crystal	symmetry	functional	lowest plasmon [eV]
monoclinic Na₂Pd₂Sb	C2/c, no. 15	ML-r²SCAN	10.8
rhombohedral Ra₃Se₂	R32, no. 155	ML-r²SCAN	4.7
tetragonal ordered Cu₃Ga₀.₂₅Al₀.₇₅	P4/mmm, no. 123	ML-r²SCAN	15.6
orthorhombic ZrPt₂Sn	Pmmn, no. 59	ML-r²SCAN	13.8
orthorhombic Ir₃PdSi₄	Cmc2₁, no. 36	ML-r²SCAN	22.4
Sr4YMg2	R-3m	ML-r²SCAN	8.6
orthorhombic Ca₂PtCoC₂	Pmmm, no. 47	ML-r²SCAN	12.1
Y3Au9Ga2	Immm	ML-r²SCAN	11.7
trigonal Ru₂In₈Ga	P3₁12, no. 151	ML-r²SCAN	12.9
La2Mn3Si4	P21/c	ML-r²SCAN	15.1
orthorhombic La₃HoAs₄	Cmmm, no. 65	ML-r²SCAN	12.1
tetragonal Y₂ZrPd₃Sn₄	P-4m2, no. 115	ML-r²SCAN	13.5
LaIn4Ga2	Cmmm	ML-r²SCAN	12.0
tetragonal Pu₈Si₅Sb	I-4, no. 82	ML-r²SCAN	14.2
Ir2Al3	P-3m1	ML-r²SCAN	20.3
Sr8As8Pd5Au15	R-3m	ML-r²SCAN	11.8